# Output of a DFT surrogate for real and hypothetical materials (not first-principles results)

ML-r2SCAN + spin-orbit coupling predicts that SrLaH5 [I41md] has a conduction spin splitting of 0 meV.